Os(0001)/Nb2C(01−11) interface / ML-r2SCAN+rVV10 (remark: this method failed a lab check) / reversible work per unit area to separate the interface into two free surfaces 4.80 J m⁻²
Al(001) on Hf-ended HfB2(0001) (aluminium diboride structure) / ML-r2SCAN+rVV10 (remark: this method failed a lab check) / reversible work per unit area to separate the interface into two free surfaces 3.95 J m⁻²